Surrogate-model predictions

{"compound": "AlN", "system": "C-Nb pair (C(N)–Nb(Al))", "method": "ML-HSE06 hybrid DFT", "remark": "shallow levels aren't counted", "transition level above valence band (+1/0) [eV]": 3.88}
{"compound": "GaAs", "system": "As-Y pair (As(Ga)–Y(Ga))", "method": "ML-predicted HSE06 hybrid DFT", "binding energy (positive if they attract) (Fermi level at mid-gap) [eV]": 0.1}
{"compound": "sinoite (Si2N2O)", "system": "complex of a C atom occupying a Si lattice site and vanadium in an interstitial position", "method": "ML-estimated HSE06 hybrid DFT", "binding energy (positive if they attract) (C_Si(0) + vanadium_i(0) → C_Si–vanadium_i(0)) [eV]": 2.25}
{"compound": "GaN", "system": "B-Se pair (B(Ga)–Se(N))", "method": "ML-HSE06 hybrid DFT", "binding energy (positive if they attract) (B_Ga(0) + Se_N(+1) → B_Ga–Se_N(+1)) [eV]": 0.83}
{"compound": "cubic Sc2O3", "space_group": "Ia-3, cubic", "system": "Li-vacancy pair (Li(Sc)–V(Sc))", "method": "estimated HSE06 hybrid DFT", "remark": "shallow levels aren't counted", "transition level below conduction band (-2/-3) [eV]": 3.41}
{"compound": "AlAs", "system": "Zn-Zr pair (Zn(Al)–Zr(Al))", "method": "ML-HSE06 hybrid DFT", "binding energy (positive if they attract) (Fermi level at the valence band's top) [eV]": 0.4}
{"compound": "beta-Ga2O3", "space_group": "C2/m", "system": "In on Ga's site next to Li on Ga's site", "method": "ML-HSE06 hybrid DFT", "remark": "shallow levels aren't counted", "transition level above valence band (0/-1) [eV]": 1.36}
{"compound": "ZnTe", "system": "diffusion of the Ti(Zn)-V(Zn) complex, charge state -1", "method": "ML-estimated HSE06 hybrid DFT", "migration barrier [eV]": 1.5}
{"compound": "WSe2", "space_group": "P63/mmc", "system": "Au migration by the interstitial mechanism, bulk 2H, charge +1", "method": "surrogate r2SCAN meta-GGA", "migration barrier [eV]": 0.86}
{"compound": "4H-SiC", "system": "vacancy-mediated vanadium diffusion on the Si sublattice, charge state 0", "method": "ML-estimated HSE06 hybrid DFT", "migration barrier [eV]": 5.31}
{"compound": "rhombohedral AlLaO3", "system": "Hf-Sb pair (Hf(Al)–Sb(Al))", "method": "ML-HSE06 hybrid DFT", "remark": "shallow levels aren't counted", "transition level below conduction band (+1/0) [eV]": 0.02}
{"compound": "beta-Si3N4", "system": "Zn-Zr pair (Zn(Si)–Zr(Si))", "method": "ML-HSE06 hybrid DFT", "binding energy (positive if they attract) (Zn_Si(-1) + Zr_Si(0) → Zn_Si–Zr_Si(-1)) [eV]": 0.23}
{"compound": "C", "space_group": "Fd-3m, cubic", "system": "N-Na pair (N(i)–Na(i))", "method": "ML-estimated HSE06 hybrid DFT", "remark": "shallow levels aren't counted", "transition level above valence band (+2/+1) [eV]": 0}
{"compound": "SiGe", "space_group": "F-43m", "system": "S migration by the interstitial mechanism, ordered zinc-blende, charge -2", "method": "estimated r2SCAN meta-GGA", "migration barrier [eV]": 1.25}
{"compound": "rutile SnO2", "system": "interstitial W (W(i)) diffusion, charge state +1", "method": "ML-estimated r2SCAN meta-GGA", "migration barrier [eV]": 1.2}
{"compound": "ZnO", "system": "Be-C pair (Be(i)–C(i))", "method": "estimated HSE06 hybrid DFT", "remark": "shallow levels aren't counted", "transition level above valence band (+2/+1) [eV]": 2.42}
{"compound": "monoclinic HfO2", "space_group": "P21/c", "system": "Sn on Hf's site next to interstitial Mn", "method": "surrogate HSE06 hybrid DFT", "remark": "shallow levels aren't counted", "transition level above valence band (+3/+2) [eV]": 2.02}
{"compound": "cubic BAs", "space_group": "F-43m", "system": "Mg on B's site next to interstitial N", "method": "estimated HSE06 hybrid DFT", "remark": "shallow levels aren't counted", "transition level above valence band (0/-1) [eV]": 0.95}
{"compound": "α-quartz SiO2", "system": "interstitial N (N(i)) diffusion, charge state +3", "method": "ML-estimated HSE06 hybrid DFT", "migration barrier [eV]": 1.39}
{"compound": "ZrSiO4", "space_group": "I41/amd", "system": "C migration by the interstitial mechanism, zircon-type, charge +2", "method": "ML-predicted HSE06 hybrid DFT", "migration barrier [eV]": 1.79}
{"compound": "hafnon (HfSiO4)", "system": "Al-vacancy pair (Al(Si)–V(Hf))", "method": "ML-HSE06 hybrid DFT", "remark": "shallow levels aren't counted", "transition level above valence band (-4/-5) [eV]": 2.83}
{"compound": "ZnSe", "system": "interstitial Cu (Cu(i)) diffusion, charge state +2", "method": "ML-predicted r2SCAN meta-GGA", "migration barrier [eV]": 0.35}
{"compound": "bulk 2H-WS2", "system": "interstitial Hf (Hf(i)) diffusion, charge state +4", "method": "surrogate r2SCAN meta-GGA", "migration barrier [eV]": 1.63}
{"compound": "monoclinic ZrO2", "space_group": "P21/c", "system": "Ba on Zr's site next to N on O's site", "method": "ML-predicted HSE06 hybrid DFT", "binding energy (positive if they attract) (Ba_Zr(-2) + N_O(+2) → Ba_Zr–N_O(0)) [eV]": 1.82}